Surrogate-model predictions

- rutile SnO2 (P4_2/mnm), carbon interstitial neighboring a carbon atom occupying a tin lattice site: ML-HSE binding energy Eb (C_Sn⁰ + C_i²⁺ + e⁻ ⇌ (C_Sn–C_i)¹⁺, positive means attraction) 4.03 eV
- monoclinic InGaZnO4 (P2/m), zirconium atom occupying a gallium lattice site neighboring a lutetium atom occupying an indium lattice site, chemically ordered alloy: ML-estimated HSE binding energy Eb (Fermi energy at the conduction band edge, positive means attraction) 0.12 eV